Machine-learning estimates for known or invented materials:

Cu2Ca3Ba4 (No. 12) by ML-r2SCAN -> intraband plasma frequency 1.83 eV
FeLi6P2 (No. 38) by ML-r2SCAN -> intraband plasma frequency 1.37 eV
Pd2Zn10AlY8Ca (No. 55) by ML-r2SCAN -> intraband plasma frequency 2.73 eV
Nb7Sb (No. 123) by ML-r2SCAN -> intraband plasma frequency 4.03 eV
Mo3Re3Ga3ZnN2 (No. 164) by ML-r2SCAN -> intraband plasma frequency 3.45 eV
Pt4Pd3V2 (No. 12) by ML-r2SCAN -> intraband plasma frequency 2.83 eV
Ga3FeZr3 (No. 12) by ML-r2SCAN -> intraband plasma frequency 1.86 eV
Sc5Co6W (Immm) by ML-r2SCAN -> intraband plasma frequency 3.18 eV
Zn5Pd4Al (No. 123) by ML-r2SCAN -> intraband plasma frequency 6.32 eV
W2VNb (No. 71) by ML-r2SCAN -> intraband plasma frequency 6.93 eV
Ga2NiSm (No. 65) by ML-r2SCAN -> intraband plasma frequency 4.59 eV
Ta6O3N (No. 146) by an ML model of the bands' velocities (r2SCAN, with PBEsol's spin-orbit correction) -> r2SCAN plasma frequency 2.45 eV